# Approximate values from a learned model for possibly hypothetical materials

[ML-r²SCAN+rVV10 shifted to the HSE06 gap] K2BaTh2Tl2AsSe9 [R3m]: refractive index n in the crystallographic c direction at λ = 589 nm = 2.98
[ML-r²SCAN+rVV10] orthorhombic Ca2SnO4(010) on a hexagonal MoTe2(0001) substrate: interface dipole = -0.14 eV
[ML-r²SCANh] Ta8Al14TiRuO36 [P2]: total magnetic moment per atom = 0.002 μB per atom
[ML-r²SCAN] FeIr [R-3]: ω_p,min = 1.98 eV
[ML-HSE06] 6H-A phase of Ba3NiSb2O9(10-10), from the bulk band edges: electron affinity (EA) = 1.23 eV
[ML-r²SCAN+U] ZnSc2GeO6 [Fmmm]: hole DOS mass m_dh = 3.04 mₑ
[ML-r²SCAN+rVV10] Rb3SmSb2 [Cmce]: V/N = 45.6 A^3/atom
[ML-r²SCAN+U shifted to the HSE06 gap] CsCrV2O7 [P2/c]: birefringence Δn at 589 nm = 0.189
[ML-r²SCAN+U] Sr2TaWO6 [P2_1/c], T = 300 K: percentage of lattice thermal conductivity from wave-like tunnelling = 9.0
[ML-r²SCAN+U] SbO(OH) [P2_1/c]: phonon free energy at 600 K = 8 meV per atom
[ML-r²SCAN+U+rVV10] Cr6Co3Cu4H12S2O25 [C2]: J_s = 0.018 T